ML-r²SCAN predicts that Zr2Nb3Ge4 (#62) has a V/N of 17.6 Å³/atom.
ML-r²SCAN predicts that HfMg2Mn5CoPd (#164) has a V/N of 15.6 Å³/atom.